Learned estimates of DFT results for possibly hypothetical materials.

TaRu on ZnS(001) / ML-r²SCAN with HSE06 band edges (remark: this method failed a lab check) / barrier height ΦBn 1.07 eV
InBi/GaN(10-10) interface / ML-r²SCAN with HSE06 band edges (remark: this method failed a lab check) / barrier height ΦBn 1.09 eV
PdSn3 on ZnO(000-1) / ML-r²SCAN with HSE06 band edges (remark: this method failed a lab check) / barrier height ΦBn 0.27 eV
LaCu2/Ge(111) interface / ML-r²SCAN with HSE06 band edges (remark: this method failed a lab check) / barrier height ΦBn 0.41 eV
Y2Au/GaN(10-10) interface / ML-r²SCAN with HSE06 band edges (remark: this method failed a lab check) / barrier height ΦBn 0.94 eV
ZrRuSi/GaN(0001) interface / ML-r²SCAN with HSE06 band edges (remark: this method failed a lab check) / barrier height ΦBn 0.80 eV
Pt7Cu/AlAs(110) interface / ML-r²SCAN with HSE06 band edges (remark: this method failed a lab check) / barrier height ΦBn 0.91 eV
Ti3Rh5/F-terminated diamond(111) interface / ML-r²SCAN with HSE06 band edges (remark: this method failed a lab check) / barrier height ΦBn 0.70 eV
RhIn/ZnO(0001) interface / ML-r²SCAN with HSE06 band edges (remark: this method failed a lab check) / barrier height ΦBn -0.19 eV
TiSb on GaN(000-1) / ML-r²SCAN with HSE06 band edges (remark: this method failed a lab check) / barrier height ΦBn 0.18 eV
ScIr2/β-Ga2O3(010) interface / ML-r²SCAN with HSE06 band edges (remark: this method failed a lab check) / barrier height ΦBn 0.33 eV
Mo2N/β-Ga2O3(100) interface / ML-r²SCAN with HSE06 band edges (remark: this method failed a lab check) / barrier height ΦBn 0.45 eV
LaPb3/AlSb(001) interface / ML-r²SCAN with HSE06 band edges (remark: this method failed a lab check) / barrier height ΦBn 0.66 eV
NbN/6H-SiC(000-1) interface / ML-r²SCAN with HSE06 band edges (remark: this method failed a lab check) / barrier height ΦBn 1.09 eV
Sb/AlN(10-10) interface / ML-r²SCAN with HSE06 band edges (remark: this method failed a lab check) / barrier height ΦBn 2.51 eV
TaNi2Ga/6H-SiC(000-1) interface / ML-r²SCAN with HSE06 band edges (remark: this method failed a lab check) / barrier height ΦBn 1.11 eV
Ti2In5 on InAs(001) / ML-r²SCAN with HSE06 band edges (remark: this method failed a lab check) / barrier height ΦBn -0.43 eV
Ti5Ge3/Ge(111) interface / ML-r²SCAN with HSE06 band edges (remark: this method failed a lab check) / barrier height ΦBn 0.56 eV
Ti3Cu4/AlN(0001) interface / ML-r²SCAN with HSE06 band edges (remark: this method failed a lab check) / barrier height ΦBn 2.81 eV
V2B3/GaN(0001) interface / ML-r²SCAN with HSE06 band edges (remark: this method failed a lab check) / barrier height ΦBn 1.09 eV
TiCr2 on BAs(001) / ML-r²SCAN with HSE06 band edges (remark: this method failed a lab check) / barrier height ΦBn 1.02 eV
ScP/GaAs(001) interface / ML-r²SCAN with HSE06 band edges (remark: this method failed a lab check) / barrier height ΦBn 0.67 eV
CuSe2 on Ge(110) / ML-r²SCAN with HSE06 band edges (remark: this method failed a lab check) / barrier height ΦBn 0.44 eV
ScB2/SiGe(001) interface / ML-r²SCAN with HSE06 band edges (remark: this method failed a lab check) / barrier height ΦBn 0.48 eV
WB/GaN(000-1) interface / ML-r²SCAN with HSE06 band edges (remark: this method failed a lab check) / barrier height ΦBn 0.35 eV
BeCu/Ge(001) interface / ML-r²SCAN with HSE06 band edges (remark: this method failed a lab check) / barrier height ΦBn 0.59 eV
ZrAg on InP(001) / ML-r²SCAN with HSE06 band edges (remark: this method failed a lab check) / barrier height ΦBn 0.20 eV
HfMo2 on Ge(110) / ML-r²SCAN with HSE06 band edges (remark: this method failed a lab check) / barrier height ΦBn 0.49 eV
PtGa2/GaN(10-10) interface / ML-r²SCAN with HSE06 band edges (remark: this method failed a lab check) / barrier height ΦBn 1.23 eV
ScCu2Ga/Si(111) interface / ML-r²SCAN with HSE06 band edges (remark: this method failed a lab check) / barrier height ΦBn 0.24 eV
HfGa2/AlGaSb2(001) interface / ML-r²SCAN with HSE06 band edges (remark: this method failed a lab check) / barrier height ΦBn 0.48 eV
PdTe/SiGe(110) interface / ML-r²SCAN with HSE06 band edges (remark: this method failed a lab check) / barrier height ΦBn 0.80 eV